Neural-network predictions for known or invented materials:

[ML-r²SCAN] Ca9Sr3Ba4Si8 (Amm2): maximum energy harvesting figure of merit = 0.21 GPa
[ML-r²SCAN] SnAl2Ca2O7 (P21), at T = 300 K: phononic part of the thermal conductivity = 1.75 W/(m K)
[ML-r2SCAN+SOC] LuAgCs2I6 (Fm-3m): conduction band spin splitting parameter α_c = 0.0000 eV Å
[ML-r²SCAN] Na3POS3 (Cmc21), (131) surface, from the bulk band edges: electron affinity (EA) = 2.06 eV
[ML-r2SCAN+U] InCrAsO6 (P3m1): volume scaling exponent of the magnetic moment = 0.57
[ML-r²SCAN] In3RuY4 (P4/mmm): interband contribution to ε_2 at 3 eV = 14.4
[ML-r²SCAN] GaPdAg (Cmcm): position of the lowest plasmon resonance = 12.0 eV
[ML-HSE06+SOC] Ge/Al0.375Ga0.625As, pseudomorphic on GaAs(001): estimated energy gap of Al0.375Ga0.625As = 1.80 eV